Estimates for ideal, clean interfaces

Q: What does estimated r2SCAN+rVV10 give for a film of TiRu (110) (Pm-3m) on CoGe2 (110) (Cmce)?
A: The W_sep is 3.97 J m-2.

Task: estimate the estimated r2SCAN+rVV10 result for a film of BP (110) (F-43m) on Na2S (110) (Fm-3m).
Answer: W_sep 0.71 J m-2